ML estimates for possibly hypothetical materials (not first-principles results):

compound  space group  functional  imaginary dielectric function ε_2 (interband only) at 5 eV
AlCo3S  Pm-3m  ML-r²SCAN  7.89